ML-r2SCAN with hybrid band edges predicts that an a-Ta0.9Sc0.1O2.4/InAlAs2 stack (remark: a learned potential made the glass; this method failed a lab check) has an electron barrier height of 1.0 eV.
ML-r2SCAN with hybrid band edges gives an a-Nb2Zr2O9/4H-SiC stack (remark: a learned potential made the glass; this method failed a lab check) an electron barrier height of -0.1 eV.
ML-r2SCAN with hybrid band edges gives an a-Sm0.6Hf0.4O1.24N0.31/SiGe3 stack (remark: a learned potential made the glass; this method failed a lab check; 4f levels left out) an electron barrier height of 2.0 eV.
ML-r2SCAN with hybrid band edges gives an a-Nb0.7Y0.3O2.2/single-layer WSe2 stack (remark: a learned potential made the glass; this method failed a lab check) an electron barrier height of 0.1 eV.
ML-r2SCAN with hybrid band edges predicts that amorphous Nb2Ti2O9 on Ge (remark: a learned potential made the glass; this method failed a lab check) has an electron barrier height of 1.1 eV.
ML-r2SCAN with hybrid band edges gives an a-Al0.7P0.3O1.31N0.33/GaN stack (remark: a learned potential made the glass; this method failed a lab check) an electron barrier height of 3.1 eV.
ML-r2SCAN with hybrid band edges gives an a-Ga0.6Mg0.4O0.79N0.34/GaN stack (remark: a learned potential made the glass; this method failed a lab check) an electron barrier height of 0.2 eV.
ML-r2SCAN with hybrid band edges predicts that an a-Ho2O3/SiGe stack (remark: a learned potential made the glass; this method failed a lab check; 4f levels left out) has an electron barrier height of 1.9 eV.
ML-r2SCAN with hybrid band edges predicts that an a-Te0.5Nb0.5O1.27N0.32/4H-SiC stack (remark: a learned potential made the glass; this method failed a lab check) has an electron barrier height of -0.3 eV.
ML-r2SCAN with hybrid band edges gives an a-Al0.8Nd0.2O0.91N0.39/Si3Ge stack (remark: a learned potential made the glass; this method failed a lab check; 4f levels left out) an electron barrier height of 1.6 eV.
ML-r2SCAN with hybrid band edges gives an a-Be0.6La0.4O1.2/GaAs stack (remark: a learned potential made the glass; this method failed a lab check) an electron barrier height of 2.4 eV.
ML-r2SCAN with hybrid band edges gives an a-B0.7Ga0.3O1.5/4H-SiC stack (remark: a learned potential made the glass; this method failed a lab check) an electron barrier height of 1.5 eV.
ML-r2SCAN with hybrid band edges gives an a-Mg0.6Zr0.4O1.4/Ga2AsP stack (remark: a learned potential made the glass; this method failed a lab check) an electron barrier height of 1.5 eV.
ML-r2SCAN with hybrid band edges gives an a-Si0.6La0.4O1.8/Si stack (remark: a learned potential made the glass; this method failed a lab check) an electron barrier height of 2.5 eV.
ML-r2SCAN with hybrid band edges predicts that an a-Hf0.9Ti0.1O2/GaN stack (remark: a learned potential made the glass; this method failed a lab check) has an electron barrier height of 1.5 eV.
ML-r2SCAN with hybrid band edges predicts that amorphous Ge2Sc2O7 on monolayer MoS2 (remark: a learned potential made the glass; this method failed a lab check) has an electron barrier height of 1.6 eV.